Estimates, from a fitted model

compound | ML-estimated thermal conductivity [W/(cm K)]
YPtBr4 (P6/mmm): 0.011
Cu2PdSi2O8: 0.050
Rb2Cu2BrF11: 0.009
Mg0.88Hg0.12Te: 0.016
Co$_5$Nd$_3$O$_{12}$: 0.052
BrRb$_2$: 0.030
CaCdGeO$_4$: 0.034
GeSi$_3$Te$_4$: 0.018